ML estimates for known or invented materials (not first-principles results):

AgCd2GaSe4 (I-42m), Sb on Cd's site | ML-DD-RSH-CAM (remark: further charges may be stable) | transition level below conduction band (+1/0) 0.22 eV
strontium neodymium oxide (SrNd2O4) (Fd-3m, cubic) | ML-r2SCAN | electron polaron binding 134 meV
Y-Hf-Co-Rh compound YHf2CoRh (P-31m, trigonal) | ML-r2SCAN | resistivity times mean free path along worst axis 20.8 ×10⁻¹⁶ Ω m²
Y-Ir-Al compound YIrAl5 (P4/mmm, tetragonal) | ML-r2SCAN | lowest plasma frequency 3.71 eV
Al(111) deposited on Y5Si3(10-10) | ML-r²SCAN+rVV10 | shortest distance across 2.55 Å
Sc3InSi12Ni4 (P21212, orthorhombic) | ML-r2SCAN | reflectance (550 nm) 54.0 %
Sr-Ti-Ir-Al compound Sr2TiIr4Al3 (P-4m2, tetragonal) | ML-r2SCAN | transverse sound speed 2.26 km/s
Pd13Te3(100) deposited on HgCdTe2(112) [zincblende (110)], fit 2 | ML-r²SCAN+rVV10 | interface dipole 0.17 eV
scandium palladium antimonide (ScPdSb) (F-43m, cubic) | ML-r2SCAN | largest harvesting figure 0.17 GPa
bismuth magnesium fluoride (Bi2MgF12) (P-1, triclinic) | ML-r²SCAN+rVV10 | zero point energy 52.5 meV/atom
Cs3SrCaI2Cl5 (P2/m, monoclinic) | ML-r²SCAN+rVV10 | formation energy with spin-orbit coupling -2.42 eV/atom
La3BO6 (Cmc21, orthorhombic) | ML-r²SCAN+rVV10 shifted to the HSE06 gap | efficiency of an ideal solar cell 0.5 μm thick by direct absorption 0.0 %
Sc-Ti-Pt compound ScTi2Pt9 (P4/mmm, tetragonal) | ML-r2SCAN | elastic constant (C13) 190 GPa
MgTi3Al3 (R-3m) | ML-r2SCAN | interband ε2 (1 eV) 35.8
lead magnesium oxide (PbMg2O4) (Imma, orthorhombic) | ML-r²SCAN+U | elastic constant (C66) 39.4 GPa
GeV6O11 (Cc, monoclinic) | ML-r²SCAN+U | Young's modulus 222 GPa